{"compound": "orthorhombic Ba2OIF", "space_group": "Cmme", "method": "ML-r2SCAN+SOC", "spin-splitting coefficient αCB [eV Å]": 0.0000}
{"compound": "orthorhombic Ba4Sr3Hf2Al2S6O8", "space_group": "Pnnm", "system": "calculated at 300 K", "method": "ML-DFT (r2SCAN)", "constant-volume heat capacity [MJ/(m³ K)]": 1.78}
{"compound": "tetragonal LiCu2SbSe4", "space_group": "I-4", "method": "ML-HSE06+D3", "net spin moment [Bohr magnetons per atom]": 0.000}
{"compound": "monoclinic Ca5InSiB", "space_group": "Cm", "method": "ML-DFT (r2SCAN)", "atomic volume [Å3/atom]": 28.9}
{"compound": "tetragonal YCo2C2", "space_group": "I4/mmm", "method": "ML-DFT (r2SCAN)", "absorptive part of the interband relative permittivity at 3 eV": 10.1}
{"compound": "orthorhombic CaCu2Ga5", "space_group": "Immm", "method": "ML-DFT (r2SCAN)", "ρλ product along the least favorable axis [×10⁻¹⁶ Ω m²]": 18.0}
{"compound": "monoclinic LaCuMgSe3(001) slab", "space_group": "P21/m", "system": "from the bulk band edges", "method": "ML-DFT (r2SCAN)", "EA [eV]": 4.20}
{"compound": "tetragonal Nb2IrAuN", "space_group": "P4/mbm", "method": "ML-r2SCAN+rVV10", "longitudinal wave velocity [km/s]": 5.30}
{"compound": "HfSc3Zn2", "space_group": "C2/m", "method": "ML-DFT (r2SCAN)", "absorption cross section per unit volume of a small sphere in water from 700 to 1350 nm [μm²/μm³]": 5.73}
{"compound": "cubic Pr21Cu8C12Bi7", "space_group": "Fm-3m", "method": "ML-DFT (r2SCAN)", "550 nm reflectance [%]": 42.2}
{"compound": "monoclinic CsAgBe2Cl6", "space_group": "C2/c", "method": "ML-r2SCAN shifted to the HSE06 gap", "predicted excess of the optical onset over the energy gap [eV]": 0.670}
{"compound": "NaPClF3", "space_group": "P-1", "method": "ML-r2SCAN shifted to the HSE06 gap", "η_max of an ideal 0.5 μm thick solar cell (direct transitions only) [%]": 0.0}
{"compound": "monoclinic La2Cu3Ge2Au3", "space_group": "Cm", "method": "ML-DFT (r2SCAN)", "unscreened free-electron (Drude) plasma energy [eV]": 3.51}
{"compound": "FeMoO3", "space_group": "P-1", "method": "ML-r2SCAN+U", "energy offset ΔE to the next same-spin valence band [eV]": 0.057}
{"compound": "GaAs1−xPx (x = 0.75)/Al0.5Ga0.5As0.75P0.25 heterojunction, (001) orientation, at the in-plane lattice constant of GaSb", "method": "ML-HSE06+SOC", "predicted energy gap of the first layer [eV]": 0.338}
{"compound": "La2Mn3InSb2Pt3", "space_group": "I-42d", "method": "ML-DFT (r2SCAN)", "second-order elastic constant C66 [GPa]": 35.7}